Compound; Symmetry; Functional; Bulk/shear modulus ratio
FeSb4S12; No. 1; ML-r²SCAN+U; 1.65
Zr2ScAl5; No. 55; ML-r2SCAN; 1.42
MnPd2PtO6; No. 65; ML-r2SCAN; 2.92
La10Ge5As2Se2S3; No. 19; ML-r²SCAN+rVV10; 1.74
BaNi2BP; No. 107; ML-r2SCAN; 2.21
TiAs2; No. 62; ML-r2SCAN; 1.48
Ba2AsF2; No. 164; ML-r²SCAN+rVV10; 2.19
HgC3BH4Cl2; No. 2; ML-r²SCAN+rVV10; 2.30
GeGaS; No. 14; ML-r2SCAN; 1.48
BaNi2Al2; No. 1; ML-r2SCAN; 2.27
Fe2(BO4)Cl; No. 15; ML-r²SCAN+U; 2.22
Rh3IrAl4; No. 6; ML-r2SCAN; 2.09
Ce5Al2Sb; No. 140; ML-r2SCAN; 1.67
LiInGeO4; No. 82; ML-r²SCAN+rVV10; 2.23
SrCuAs2O7; No. 14; ML-r2SCAN; 1.90
Sn4BiTaO; No. 107; ML-r²SCAN+rVV10; 2.26